| Formula | Method | Remark | n-type SBH [eV] |
|---|---|---|---|
| Bi(0001)/ML ZrS2 | ML-r²SCAN+rVV10 with HSE06 band edges | this method failed a lab check | 0.25 |